Q: What does ML-r2SCAN+rVV10 give for a film of Pb₂ZrTiO₆(110) [perovskite (100)] on CuInS₂(110), coincidence cell 2?
A: The interface dipole potential step ΔV is -1.2 eV.

Q: What does ML-r2SCAN+rVV10 give for I41/amd Mo2N(101) on F-43m AlSb(110)?
A: The interface dipole potential step ΔV is -0.6 eV.

Task: estimate the ML-r2SCAN+rVV10 result for Fm-3m CdF2(111) on P4mm BaTiO3(110).
Answer: interface dipole potential step ΔV 0.0 eV

Task: estimate the ML-r2SCAN+rVV10 result for P63/mcm Ti5Si3(0001) on P4/nmm BaHBr(001).
Answer: interface dipole potential step ΔV 0.1 eV

Task: estimate the ML-r2SCAN+rVV10 result for a film of PbTi₃O₇(100) on AlGaN₂(010) [wurtzite (10-10)].
Answer: interface dipole potential step ΔV -1.0 eV

Task: estimate the ML-r2SCAN+rVV10 result for a film of CaCN₂(112̄0) on PtS(101).
Answer: interface dipole potential step ΔV -2.0 eV

Q: What does ML-r2SCAN+rVV10 give for a film of Mg₃Sb₂(0001) on CuGaSe₂(101)?
A: The interface dipole potential step ΔV is -1.2 eV.

Q: What does ML-r2SCAN+rVV10 give for a film of LaPb₃(111) on GeAsSe(001)?
A: The interface dipole potential step ΔV is -0.9 eV.

Task: estimate the ML-r2SCAN+rVV10 result for Fm-3m Xe(100) on Fm-3m GeS(100).
Answer: interface dipole potential step ΔV -0.2 eV

Task: estimate the ML-r2SCAN+rVV10 result for a film of Na₂O(110) on MgSe₂(100).
Answer: interface dipole potential step ΔV -2.1 eV

Task: estimate the ML-r2SCAN+rVV10 result for a film of Nd₂O₃(0001) on In₆S₇(101).
Answer: interface dipole potential step ΔV -0.7 eV

Task: estimate the ML-r2SCAN+rVV10 result for a film of Na₂Te(110) on Lu₂O₃(110).
Answer: interface dipole potential step ΔV 0.8 eV

Q: What does ML-r2SCAN+rVV10 give for a film of CaZrO₃(001) on RuIn₃(101)?
A: The interface dipole potential step ΔV is -1.0 eV.

Task: estimate the ML-r2SCAN+rVV10 result for a film of SiSe₂(010) on KBr(100).
Answer: interface dipole potential step ΔV 0.1 eV

Task: estimate the ML-r2SCAN+rVV10 result for a film of AuBr(001) on NaHoS₂(101̄4).
Answer: interface dipole potential step ΔV 0.0 eV

Q: What does ML-r2SCAN+rVV10 give for a film of Ba₃P₂O₈(0001) on FeP₂(010)?
A: The interface dipole potential step ΔV is -1.0 eV.

Q: What does ML-r2SCAN+rVV10 give for a film of As₂Se₃(010) on Ca₃GeO(001)?
A: The interface dipole potential step ΔV is 2.4 eV.

Task: estimate the ML-r2SCAN+rVV10 result for a film of Au(111) on LaSF(001).
Answer: interface dipole potential step ΔV 0.5 eV

Q: What does ML-r2SCAN+rVV10 give for C2/m As2Te3(100) on R-3 SbI3(10-11)?
A: The interface dipole potential step ΔV is -0.3 eV.

Task: estimate the ML-r2SCAN+rVV10 result for Im-3m Mo(110) on R-3c InF3(01-12).
Answer: interface dipole potential step ΔV -1.2 eV

Q: What does ML-r2SCAN+rVV10 give for a film of trigonal GeO₂(101̄0) on K₂S₃(010)?
A: The interface dipole potential step ΔV is 3.1 eV.

Q: What does ML-r2SCAN+rVV10 give for a film of BeO(112̄0) on Si(111)?
A: The interface dipole potential step ΔV is -1.3 eV.

Task: estimate the ML-r2SCAN+rVV10 result for P4/mmm TiAl(101) on Pmc21 AlGaN2(010) [wurtzite (10-10)].
Answer: interface dipole potential step ΔV 0.2 eV

Q: What does ML-r2SCAN+rVV10 give for a film of ZnGeP₂(110) on GaAs(110)?
A: The interface dipole potential step ΔV is 0.2 eV.

Q: What does ML-r2SCAN+rVV10 give for a film of ScNbO₄(110) on ScNiSb(110), coincidence cell 2?
A: The interface dipole potential step ΔV is -0.4 eV.

Q: What does ML-r2SCAN+rVV10 give for a film of YNbO₄(221̄) on InGa₃N₄(010) [wurtzite (11-20)]?
A: The interface dipole potential step ΔV is 0.2 eV.

Task: estimate the ML-r2SCAN+rVV10 result for a film of HfS₂(0001) on CaGeN₂(110).
Answer: interface dipole potential step ΔV 0.9 eV

Q: What does ML-r2SCAN+rVV10 give for a film of MgBr₂(0001) on Sr₄As₂O(001)?
A: The interface dipole potential step ΔV is -0.2 eV.

Task: estimate the ML-r2SCAN+rVV10 result for a film of As₂Te₃(100) on CuInS₂(101).
Answer: interface dipole potential step ΔV -0.7 eV

Task: estimate the ML-r2SCAN+rVV10 result for a film of La₃TaO₇(001) on AlAs(110).
Answer: interface dipole potential step ΔV -2.1 eV

Task: estimate the ML-r2SCAN+rVV10 result for Cc Cu2GeS3(010) on I-42d CuGaS2(103), fit 2.
Answer: interface dipole potential step ΔV -0.1 eV

Task: estimate the ML-r2SCAN+rVV10 result for a film of GeS(001) on WS₂(0001).
Answer: interface dipole potential step ΔV 0.0 eV